Machine-learning estimates, not calculations

crystal	functional	work of separation [J/m²]
V6Si5(011)/NbIr(100) junction	surrogate r2SCAN+rVV10	4.62